# Predictions of a model fitted to DFT

When (In2O3)0.342(ZnO)0.55(WO3)0.107 glass is calculated with ML-r2SCAN+rVV10 (remark: a learned potential made the glass), the formation energy is -1.76 eV per atom.
We ran ML-r2SCAN+rVV10 on B0.48Si0.32Al0.2O1.446N0.143 glass (remark: a learned potential made the glass) and found that its formation energy is -2.60 eV per atom.
When (HfO2)0.614(Ta2O5)0.136(SiO2)0.193(PbO)0.057 glass is calculated with ML-r2SCAN+rVV10 (remark: a learned potential made the glass), the formation energy is -3.32 eV per atom.
When Ge42As31Se27 glass (at.%) is calculated with ML-r2SCAN+rVV10 (remark: a learned potential made the glass), the formation energy is 0.00 eV per atom.
When (SiO2)0.68(SrO)0.32 glass is calculated with ML-r2SCAN+rVV10 (remark: a learned potential made the glass), the formation energy is -3.12 eV per atom.
When Sc64N14H22 glass (at.%, 2.211 g/cc) is calculated with ML-r2SCAN+rVV10 (remark: a learned potential made the glass), the formation energy is -0.72 eV per atom.
We ran ML-r2SCAN+rVV10 on amorphous Ga47P33Se20 (remark: a learned potential made the glass) and found that its formation energy is -0.42 eV per atom.
When amorphous Ge54Mg20Ga15In11 oxide is calculated with ML-r2SCAN+rVV10 (remark: a learned potential made the glass), the formation energy is -1.99 eV per atom.